crystal	space group	theory	E_vac − E_VBM [eV]
Na₂GeSe₃(100) surface	P2₁/c	ML-r²SCAN	4.97